Calculated results with some random noise added

approximate HSE06 gives Cl at a site normally held by O immediately neighbouring Y on the Al sublattice in α-Al2O3 (remark: the host may rearrange around Cl_O–Y_Al(-1)) a ε(+1/-1) above the valence band maximum of 7.7 eV.
approximate r2SCAN gives K in interstitial configuration carrying total charge +1 in HfO2 (Pca21) (polar orthorhombic) a hopping barrier for long-range diffusion (along [1 0 0]) of 1.71 eV.
approximate HSE06 predicts that the first-neighbour pair formed by a single H interstitial and the V_Zr defect in Hf0.5Zr0.5O2 in hafnia's polar orthorhombic form, with Hf and Zr in alternate (001) planes (remark: the host may rearrange around v_Zr–H_i(+2); a lower state of v_Zr–H_i(+2) may be missing; the host may rearrange around v_Zr–H_i(+1)) has a ε(+2/+1) above the valence band maximum of 0.81 eV.
approximate HSE06 predicts that a S_C substitution next to an O atom at an interstitial site in 4H-SiC (P63mc) has a neutral-state association energy of 2.44 eV.
approximate HSE06 gives the first-neighbour pair formed by Ca on the Ga sublattice and P occupying one N site in wurtzite GaN (remark: Ca_Ga–P_N can rearrange into a lower defect) a charge-conserving binding energy for Ca_Ga(0) + P_N(+1) → Ca_Ga–P_N(+1) of 1.04 eV.